Estimates, from a fitted model

For each compound: ML-estimated Hill shear modulus [GPa]; ML-estimated energy of formation [eV/at.]; ML-estimated bulk modulus [GPa]; ML-estimated elastic modulus [gigapascals]; ML-estimated total thermal conductivity [W/(m K)]
PbC, 52 0.92 90 124 33.5
TiZnNi2As2, 53 -0.58 120 142 2.41
PrCu5Sn, 43.8 -0.26 100 117 25.4
P4/nbm SmGa<sub>6</sub>, 33.2 -0.36 67 84 18.4
Ca<sub>4</sub>Nd<sub>6</sub>O<sub>13</sub>, 58 -3.54 110 146 1.89
P42/mnm Si0.85Ge0.15O2, 202 -2.89 290 497 29.6
TlBrF<sub>4</sub>, 9.5 -1.41 20 24.5 0.75
Pnma BeTl<sub>2</sub>Cl<sub>4</sub>, 6.5 -1.35 16 16.9 0.479